crystal & symmetry & case & theory & remark & IP [eV] \\
\hline
Mg3SnGe2As2Se2 & I-4m2 & (001) surface & ML-r2SCAN+rVV10 & - & 4.8 \\
hafnium tungstate (HfW₂O₈) & #164 & (0001) surface & ML-r²SCAN & - & 9.5 \\
Ru₃LaBa₄O₁₂(001) slab & #8 & - & ML-r²SCAN & - & 2.2 \\
ferripyrophyllite (FeSi₂O₆H) & #2 & (103̄) surface & ML-r2SCAN+U+rVV10 & - & 7.5 \\
iron orthosilicate (Fe₂SiO₄) & #62 & (100) surface & ML-r2SCAN+U & - & 4.3 \\
TbRb₃F₆(101) slab & #139 & - & ML-r²SCAN & 4f levels left out & 6.5 \\
KRbTe(100) slab & #129 & - & ML-r2SCAN+rVV10 & - & 3.5 \\
HfTeS4 & P2/m & (100) surface & ML-r2SCAN+rVV10 & - & 6.2 \\
Hf₂YN₃O(110) slab & #12 & - & ML-r²SCAN & - & 4.7 \\
Pb₂K₂Se₃(110) slab & #59 & - & ML-r2SCAN+rVV10 & - & 4.1 \\
LiGe₂N₃(010) slab & #9 & - & ML-r²SCAN & - & 5.7 \\
AgNdO₂(0001) slab & #166 & - & ML-r²SCAN & 4f levels left out & 4.6 \\
SnLa₂SrO₆(32̄1̄2) slab & #146 & - & ML-r²SCAN & - & 4.6 \\
lead(IV) sulfide (PbS₂) & #205 & (100) surface & ML-r²SCAN & - & 4.6 \\
Gd2Hf2O7 & Fd-3m & (100) surface & ML-r²SCAN & - & 5.0 \\
BaSrBiTaO6 & Pc & (100) surface & ML-r²SCAN & - & 5.1 \\
calcium hypophosphite (Ca(H₂PO₂)₂) & #15 & (111̄) surface & ML-r2SCAN+rVV10 & - & 6.9 \\
NaKSi₂(101) slab & #142 & - & ML-r²SCAN & - & 2.6 \\
Sr6MgZr(BO3)6 & R-3 & (3-2-12) surface & ML-r²SCAN & - & 5.6 \\
actinium fluoride (AcF₃) & #176 & (101̄0) surface & ML-r2SCAN+rVV10 & - & 8.5 \\
NbHgO₃(101) slab & #92 & - & ML-r²SCAN & - & 6.8 \\
VNbO₄F₂(011̄) slab & #1 & - & ML-r2SCAN+rVV10 & - & 8.9 \\
GaBiO₃(101̄0) slab & #194 & - & ML-r²SCAN & - & 5.3 \\
AlWS3(SH)3 & P63 & (10-10) surface & ML-r2SCAN+rVV10 & - & 6.0 \\
NpAgO₃(101̄) slab & #2 & - & ML-r²SCAN & - & 5.4 \\
Sr₃Se₂S(010) slab & #9 & - & ML-r2SCAN+rVV10 & - & 4.6 \\
In₂TeSe₂(110) slab & #109 & - & ML-r²SCAN & - & 5.7 \\
TeO2(SO4) & P21/c & (101) surface & ML-r²SCAN & - & 8.7 \\
Zn4Se3Cl2 & Pmn21 & (010) surface & ML-r2SCAN+rVV10 & - & 6.8 \\
Cu3TaO4 & P-62m & (20-21) surface & ML-r2SCAN+rVV10 & - & 5.1 \\
ScHO(011) slab & #62 & - & ML-r²SCAN & - & 6.1 \\
ErAgTe2 & P-421m & (001) surface & ML-r2SCAN+rVV10 & 4f levels left out & 5.3 \\